Estimated by a model fitted to DFT

Crystal; Method; Work of separation [J/m²]
Pm-3m CsAu(100) on Imma Zn2SnO4(001) [spinel (100)]; ML-r2SCAN+rVV10; 1